# A fitted model's guesses for materials that may not exist

Compound & Space group & Theory & Predicted VBM–CBM gap [eV] \\
\hline
Mo5N6 & P63/mcm, hexagonal & ML-r²SCAN+rVV10 & 0.00 \\